Rough figures, taken from calculations and perturbed at random

A complex of La on the Zr site and interstitial F in monoclinic ZrO2 was studied in approximate HSE06 (remark: F_i can rearrange into a lower defect), where its binding energy of the pair in charge state -2 equals 0.01 eV.
Within approximate HSE06, a complex of arsenic at a nitrogen site and interstitial nitrogen in wurtzite GaN (remark: As_N–N_i(+3) has rearranged away from the named sites) is found to have a binding energy (positive if they attract) (Fermi level at the valence band's top) of 1.76 eV.
A nearest-neighbor pair of a zirconium atom occupying a hafnium site and substitutional strontium on the hafnium sublattice in monoclinic HfO2 was studied in approximate HSE06 (remark: the host may rearrange around Sr_Hf–Zr_Hf(+1); the host may rearrange around Sr_Hf(+1)), where its fixed-charge binding energy for Sr_Hf(+1) + Zr_Hf(0) → Sr_Hf–Zr_Hf(+1) equals -0.26 eV.
Within approximate HSE06, a nearest-neighbor pair of a V_Zn vacancy and Na substituting for Zn in zinc-blende ZnS (remark: the host may rearrange around Na_Zn–v_Zn(0); Na_Zn–v_Zn can rearrange into a lower defect) is found to have a charge-neutral pair binding energy of 1.55 eV.
A nearest-neighbor pair of substitutional Sc on the Hf sublattice and F substituting for O in HfZrO4 (Pc) (an ordered alloy) was studied in approximate HSE06, where its binding energy (positive if they attract) (F_O(+1) + Sc_Hf(0) → F_O–Sc_Hf(+1)) equals 0.35 eV.
The nearest-neighbour configuration of a single Ge atom replacing Si and one P atom in place of a host Si atom in 4H-SiC (P63mc) was studied in approximate HSE06, where its binding energy for all-neutral constituents equals -0.27 eV.
Al at a site normally held by Zn and one Cl atom in place of a host Te atom on neighbouring sites in zinc-blende ZnTe was studied in approximate HSE06 (remark: the host may rearrange around Al_Zn–Cl_Te(0); Al_Zn–Cl_Te can rearrange into a lower defect), where its binding energy (positive if they attract) (between neutral defects) equals 1.1 eV.
Within approximate HSE06, O at an interstitial site and Ga on the Zn sublattice side by side in InGaZnO4 (P2/m) (an ordered alloy) is found to have a pair binding energy (Ga_Zn(+1) + O_i(-2) → Ga_Zn–O_i(-1)) of 1.45 eV.
Zr on the Y sublattice directly beside interstitial H in cubic Y2O3 (Ia-3) was studied in approximate HSE06, where its pair binding energy for a Fermi level at mid-gap equals -0.25 eV.
Within approximate HSE06, a complex of S on the As sublattice and the N_As substitutional defect at nearest-neighbour separation in zinc-blende GaAs is found to have a neutral complex dissociation energy of -0.28 eV.
Within approximate HSE06, Te in place of one Si atom paired with a C atom at an interstitial site in silicon (remark: the host may rearrange around Te_Si–C_i(+1)) is found to have an energy released by the reaction Te_Si(+1) + C_i(0) → Te_Si–C_i(+1) of 1.49 eV.
Within approximate HSE06, sulfur in place of one phosphorus atom beside carbon in place of one phosphorus atom in zinc-blende InP (F-43m) is found to have a binding energy for all-neutral constituents of 1.7 eV.
Within approximate HSE06, the Ge_In-Mg_In complex in bixbyite In2O3 is found to have a binding energy associated with Ge_In(+1) + Mg_In(0) → Ge_In–Mg_In(+1) of 0.19 eV.
The Ge_Si-Ti_Si complex in beta-Si3N4 (P63/m) was studied in approximate HSE06 (remark: Ge_Si–Ti_Si(-3) has rearranged away from the named sites; some electrons of Ge_Si–Ti_Si(-3) may be the host's own), where its pair binding energy (Ge_Si(-2) + Ti_Si(-1) → Ge_Si–Ti_Si(-3)) equals -0.17 eV.
Within approximate HSE06, the nearest-neighbour pair of substitutional N on the O site and H at an interstitial site in rhombohedral LaAlO3 (remark: the host may rearrange around N_O–H_i(+2)) is found to have a reaction energy gain for N_O(+1) + H_i(+1) → N_O–H_i(+2) of 0.01 eV.
Within approximate HSE06, the Cl_O-O_i complex in alpha-Al2O3 (R-3c) is found to have a binding energy (positive if they attract) (between neutral defects) of 4.1 eV.
Within approximate HSE06, a nearest-neighbor pair of Ge replacing a Si atom and Al substituting for Si in α-quartz SiO2 (P3221) is found to have a binding energy for Al_Si(+1) + Ge_Si(0) → Al_Si–Ge_Si(+1) of 0.21 eV.
Be on Ga's site next to Zr on Ga's site in beta-Ga2O3 (C2/m) was studied in approximate HSE06, where its binding energy of the pair in charge state 0 equals 0.77 eV.
A nearest-neighbor pair of a Zr_Sc substitution and silicon replacing a scandium atom in cubic Sc2O3 (Ia-3) was studied in approximate HSE06, where its energy released by the reaction Si_Sc(-1) + Zr_Sc(0) → Si_Sc–Zr_Sc(-1) equals 0.31 eV.
Within approximate HSE06, the Ca_Al-Ge_Al complex in wurtzite AlN is found to have a reaction energy gain for Ca_Al(+1) + Ge_Al(+1) → Ca_Al–Ge_Al(+2) of 0.36 eV.
Within approximate HSE06, a complex of a N_O substitution and substitutional N on the O sublattice in sinoite (Si2N2O) is found to have a complex binding energy for total charge 0 of 1.14 eV.
Within approximate HSE06, Al on Ge's site next to Sn on Ge's site in germanium is found to have a binding energy (Fermi level at mid-gap) of -0.22 eV.
Within approximate HSE06, C on Si's site next to Ga on Si's site in zinc-blende SiGe (F-43m) (an ordered alloy) (remark: C_Si–Ga_Si(-1) can rearrange into a lower defect; C_Si(0) can rearrange into a lower defect) is found to have a pair binding energy for a Fermi level at mid-gap of 0.14 eV.
Within approximate HSE06, substitutional Al on the Ge sublattice paired with a N atom occupying an O site in rutile GeO2 is found to have a neutral-state association energy of 0.59 eV.